# Neural-network predictions for real and hypothetical materials (not simulated directly)

Calculations on Rb2PbTeO6 (Fm-3m) with ML-HSE06 yield an estimated minimum direct band gap of 0.92 eV.